# Neural-network predictions for possibly hypothetical materials (not simulated directly)

ML-r2SCAN+rVV10 with HSE06 band edges predicts that the NbAs(103) [I41md]/SrGa2Te4(010) [Cccm] interface (remark: this method failed a lab check) has an n-type Schottky barrier height of 0.34 eV.